Estimates from a network trained on simulations (not calculations)

K$_2$FeSb$_3$O$_9$·H$_2$O [P2$_1$2$_1$2$_1$] | ML-DFT (r2SCAN) | mean electron effective mass 0.79 electron masses